crystal; symmetry; case; theory; remark; result
a-Al0.65Si0.22B0.13O0.425N0.79; -; -; ML-r2SCAN+rVV10; a learned potential made the glass; formation energy -1.8 eV/atom
SnNiTi; Pmc21, #26; -; ML-r2SCAN+rVV10; -; mean lattice thermal conductivity with one isotope of each element at 300 K by the Boltzmann equation in r2SCAN 10 W/(m K)
amorphous 46.2SiO2–44BaO–9.9Ta2O5 (mol%); -; -; ML-r2SCAN with HSE06's shift; "a learned potential made the glass; this method failed a lab check"; estimated Tauc gap 5.5 eV
TaScRa2O6; R-3m, #166; v_O×, O-rich; ML-r2SCAN meta-GGA; -; formation energy 6.8 eV
Ir2Sc7S2; Imm2, #44; -; ML-r2SCAN+rVV10; -; shear modulus 45 GPa
H5Te3; C2/m, #12; -; ML-DFT (PBEsol); -; estimated band gap 0.0 eV
PtTe2/1L PbI2 contact; -; -; ML-r2SCAN+rVV10 with HSE06 band edges; this method failed a lab check; electron barrier 0.1 eV
In5AgTe8; F-43m, #216; (331)-oriented surface; ML-r2SCAN+rVV10; -; work function 5.1 eV
AlSb; P63mc, #186; Ni_Al; ML-r2SCAN+rVV10 with HSE06 band edges; further charges may be stable; transition level above valence band (+1/0) 0.0 eV
As2Se; P-3m1, #164; -; ML-r2SCAN+rVV10; -; bulk modulus 41 GPa
WMgB2; Amm2, #38; -; ML-r2SCAN meta-GGA; -; estimated band gap 0.0 eV
amorphous Ga31Ba22Se47; -; -; ML-r2SCAN+rVV10; a learned potential made the glass; density 5.0 g/cm³
amorphous 30.7Y2O3–36.6SiO2–32.7MgO (mol%); -; -; ML-r2SCAN meta-GGA; a learned potential made the glass; formation energy -3.4 eV/atom
Zr5Si3 on an In2AsP(110) substrate; -; -; ML-r2SCAN meta-GGA; -; interface energy 0.0 J/m²
In2ZnMg3Gd3; Fm-3m, #225; -; ML-r2SCAN meta-GGA; -; estimated band gap 0.0 eV
amorphous 38SiO2–37TiO2–25BaO (mol%); -; -; ML-r2SCAN+rVV10; a learned potential made the glass; formation energy -3.2 eV/atom